Machine-learning estimates, not calculations

4H-SiC, C vacancy next to interstitial Cu | ML-predicted HSE06 | binding energy (positive if they attract) (between neutral defects): 2.97 eV
monoclinic HfO2, Ba_Hf-C_Hf complex | ML-predicted HSE06 | energy lowering upon pairing, Ba_Hf(-2) + C_Hf(0) → Ba_Hf–C_Hf(-2): 1.63 eV
α-Al2O3, nearest-neighbor pair of the Al vacancy and Ba on the Al site | surrogate HSE06 (remark: shallow levels aren't counted) | E(-1/-2) − E_VBM: 2.29 eV